# Output of a DFT surrogate for known or invented materials (not first-principles results)

amorphous Fe62Ge17B14Ni7 / ML-DFT (r2SCAN) (remark: a learned potential made the glass) / density: 7.60 g/cm³
B2O3–Ga2O3–TiO2 glass (46.5 mol% B2O3, 28.9 mol% Ga2O3, 24.6 mol% TiO2) / ML-r2SCAN+rVV10 (remark: a learned potential made the glass) / Young's modulus: 66 GPa
amorphous Ta0.7La0.3O2.2 on SiGe3 / ML-r2SCAN with hybrid band edges (remark: a learned potential made the glass; this method failed a lab check) / electron barrier: 1.77 eV
RhNi2 (P-3m1) / ML-DFT (r2SCAN) / shear modulus: 111 GPa
Al0.1875Ga0.8125As0.375Sb0.625–InP0.1875As0.8125 heterointerface, pseudomorphic on GaSb(001) / ML-HSE06 + SOC (remark: this method failed a lab check) / electron barrier from the first layer into the second: -0.59 eV
Pd3Sn (100) [Pm-3m]/Dy2O3 (110) [Ia-3] / ML-r2SCAN+rVV10 with HSE06 band edges (remark: this method failed a lab check; 4f levels left out) / electron barrier: 2.65 eV
Ga7Ge7Sb20Se66 glass (at.%) / an ML model of a learned potential / density: 4.81 g/cm³
Fm-3m Co2MnGe(110) on P212121 Ag2SiO3(001) / ML-r2SCAN+rVV10 (remark: this method failed a lab check) / work of separation: 2.09 J/m²
Zr3Ag2NiAl3 (P-62m) / ML-DFT (r2SCAN) / estimated band gap: 0.00 eV
KPbYCl6 (P-31c) / ML-r2SCAN+rVV10 / mean electron mass: 3.7 m_e
PdAu2In2 (R-3m) / ML-DFT (r2SCAN) / bulk modulus: 114 GPa
glassy Fe85Zr4B5P6 (at.%) / ML-DFT (r2SCAN) (remark: a learned potential made the glass) / formation energy: 0.02 eV/atom